Surrogate-model predictions

## HfO₂ (Pca2₁), Ti–Nb defect pair (Ti_Hf–Nb_Hf)
ML-HSE06 results
pair binding energy (positive = bound) for (Nb_Hf–Ti_Hf)[2-] from Nb_Hf[-] + Ti_Hf[-]: -0.07 eV

## zinc-blende AlAs (F-43m), P on Al's site next to interstitial Li
estimated HSE06 results
pair binding energy (positive = bound) for (P_Al–Liᵢ)[3+] from P_Al[2+] + Liᵢ[+]: -0.84 eV

## zircon-type ZrSiO₄, N–Ca defect pair (N_O–Ca_Zr)
surrogate HSE06 results
pair binding energy (positive = bound) for (Ca_Zr–N_O)[0] from Ca_Zr[2-] + N_O[2+]: 2 eV

## Si2N2O (Cmc21), Ge on Si's site next to Ta on Si's site
ML-predicted HSE06 results
pair binding energy (positive = bound) for (Ge_Si–Ta_Si)[2-] from Ge_Si[2-] + Ta_Si[0]: 0.97 eV

## hexagonal GaN, Ti–Sn defect pair (Ti_Ga–Sn_Ga)
estimated HSE06 results
pair binding energy (positive = bound) for (Sn_Ga–Ti_Ga)[+] from Sn_Ga[+] + Ti_Ga[0]: 0.05 eV

## diamond-cubic Ge, O–Cl defect pair (Oᵢ–Cl_Ge)
ML-predicted HSE06 results
pair binding energy (positive = bound) for (Cl_Ge–Oᵢ)[0] from Cl_Ge[0] + Oᵢ[0]: 0.78 eV

## anatase TiO₂, Cu–vacancy defect pair (Cuᵢ–V_Ti)
ML-HSE06 results
pair binding energy (positive = bound) for Fermi level at the host's own trapped hole's level: 1.05 eV

## 2H-WSe2 (P63/mmc), F on Se's site next to Nb on W's site
surrogate HSE06 results
pair binding energy (positive = bound) for (F_Se–Nb_W)[0] from F_Se[+] + Nb_W[-]: 0.91 eV